Surrogate-model predictions

When cubic TiRu(100)/hexagonal PtSn(10-11) is calculated with estimated r2SCAN+rVV10, the work of separation W_sep is 4.2 J/m².

When P3121 IrGe4(10-11) on P4/mmm FePt(001) is calculated with estimated r2SCAN+rVV10, the work of separation W_sep is 3.9 J/m².